Every entry in this file is a machine-learned estimate of what the listed functional would return, not a calculated or measured result. Some random noise has been added.

Going by ML-estimated hybrid DFT (HSE06), the binding energy (positive if they attract) (between neutral defects) for As on N's site next to interstitial Cr in beta-Si3N4 (P63/m) should be 0.2 eV.
At the ML-estimated DFT (r2SCAN) level, the bulk-to-interface segregation energy for vanadium at an interstitial site at the buried interface of VSi2 (CrSi2 type)-covered Si (110) (remark: an idealized interface) is about -3.0 eV.
In ML-estimated r²SCAN+rVV10, the interfacial work of separation associated with Zr-terminated 211 MAX-structured Zr2SnC (0001) covered first with hydrogen at a coverage of 1.14 ML and then with Pb (111) (remark: this method has passed no lab check, and failed one on pairs that react) is 0.6 J/m2.
According to ML-estimated DFT (r2SCAN), the dopant segregation energy for zirconium at an interstitial site at the interface of Yb3Ge5 on SiGe (100) (remark: an idealized interface) equals about -1.7 eV.
System: the complex formed by scandium at an interstitial site and cadmium on the silicon site in zircon-type HfSiO<sub>4</sub>; functional: ML-estimated hybrid DFT (HSE06); binding energy of the complex for neutral defects (positive means attraction): 8.8 eV.
Within ML-estimated hybrid DFT (HSE06), the trap binding energy (last interstitial only, all species neutral, positive if trapped) for the defect in α-germanium made by adding one tantalum atom in an interstitial position to a vacancy whose nearest neighbours include three B comes to 4.9 eV.
